Machine-learning estimates, not calculations

Crystal	Case	Functional	Pair binding energy at total charge +4 [eV]
monoclinic HfO2	I on the O site next to Y substituting for Hf	estimated HSE06	1.55